# Approximate values from a learned model for known or invented materials

## LuTl2S3F3 (P-1), F monovacancy, Δμ at the growth limit of lowest defect ΔH_f
ML-r²SCAN with HSE06 band edges results
remark: further charges may be stable
ΔH_f (E_F = E_VBM + E_g/2): 0.54 eV

## melt-quenched amorphous In–Zn–Ga–Sn–O (22 at.% In, 8.6 at.% Zn, 5.7 at.% Ga, 4.5 at.% Sn and 59.2 at.% O)
ML-r²SCAN results
remark: a learned potential made the glass
dielectric constant κ (static): 15.1

## BeZn6Ag6TeS9 (F222)
ML-r²SCAN+rVV10 results
electron band mass: 0.188 mₑ

## Sr8HfSi7As2P14 (C2/c)
ML-r²SCAN and r²SCAN+rVV10 results
ion-clamped dielectric constant: 8.8

## (110)-oriented Sr2Y2O5 surface (Cmcm)
an ML model of the study of adsorption in HSE06 (starting from r²SCAN's structures) results
HSE06 adsorption energy of F: 0.22 eV

## crystalline NbBiN2/a-Al2O3 gate stack
ML-r²SCAN results
remark: a learned potential made the glass
work of separation with slabs frozen at the interface geometry: 0.97 J m-2

## Sr (001)/ZrSi (210) interface
ML-r²SCAN+rVV10 results
remark: this method failed a lab check
work of interfacial separation per unit area: 1.37 J m-2

## monolayer GeS on Bi(0001)
ML-r²SCAN+rVV10 with HSE06 band edges results
remark: this method failed a lab check
Schottky barrier to the conduction band: 1.06 eV

## RaHfO3 (C2/c)
ML-r²SCAN results
electronic contribution to the dielectric constant from r2SCAN: 4.03

## HfGa2Al (I4/mmm)
ML-r²SCAN+rVV10 results
bulk modulus K: 115 GPa

## hexagonal MgTe (10-10) with a hexagonal WS2 (0001) overlayer
ML-r²SCAN+rVV10 results
remark: this method failed a lab check
interface separation energy: 0.20 J m-2

## Cu2Al5 (R-3m)
ML-r²SCAN results
formation enthalpy: -0.10 eV atom⁻¹